formula & space group & system & method & predicted E$_{gap}$ at the surface [eV] \\
\hline
TaWCsO$_6$ & Pbcn & (110) facet & ML-DFT-r2SCAN & 2.9 \\
Li2CrO3 & C2/c & (42-1) surface & ML-r2SCAN+U & 0.7 \\
WZnF$_6$ & R-3 & (01-12) facet & ML-r2SCAN+U & 2.0 \\
BiTa3O9 & P21/m & (31-1) surface & ML-DFT-r2SCAN & 3.0 \\
CuAg$_2$F$_4$ & Cmce & (110) facet & ML-DFT-r2SCAN & 1.0 \\
MnTiF6 & R-3 & (01-12) surface & ML-r2SCAN+U & 2.6 \\
Ni2MnGeO6 & R-3 & (0001) surface & ML-r2SCAN+U & 1.3 \\
AgBSO & Pmmm & (010) surface & ML-DFT-r2SCAN & 1.8 \\
CrYO$_4$Br & C2/m & (20-1) facet & ML-DFT-r2SCAN & 1.1 \\
WMoNi$_2$Sr$_4$O$_{12}$ & P2$_1$/c & (10-1) facet & ML-DFT-r2SCAN & 1.9 \\
Ca4AsPSe & I4mm & (100) surface & ML-DFT-r2SCAN & 1.3 \\
CsK$_2$Cl$_3$ & Pnma & (101) facet & ML-r2SCAN+rVV10 & 5.1 \\
Gd2Bi4O9 & I4/m & (001) surface & ML-DFT-r2SCAN & 2.2 \\
ZnGeN$_2$ & I-42d & (110) facet & ML-DFT-r2SCAN & 1.8 \\
V$_2$CrO$_4$ & I4$_1$/a & (101) facet & ML-r2SCAN+U & 0.6 \\
Mg$_5$SrO$_6$ & C2/m & (131) facet & ML-DFT-r2SCAN & 3.5 \\